Surrogate-model predictions

Fm-3m NaBr(100) on Fm-3m Ar(100) by surrogate r2SCAN+rVV10 → work per unit area to separate the interface into two free surfaces 0.1 J m-2
BaHCl (001) on SrMg<sub>2</sub>As<sub>2</sub> (10-11) by surrogate r2SCAN+rVV10 → work per unit area to separate the interface into two free surfaces 0.4 J m-2
Im-3m Mo(100) on P-62m TaN(11-20) by surrogate r2SCAN+rVV10 → work per unit area to separate the interface into two free surfaces 3.9 J m-2
F-43m BeSe(111)A on Pnma Cd2GeAs4(100) by surrogate r2SCAN+rVV10 → work per unit area to separate the interface into two free surfaces 0.8 J m-2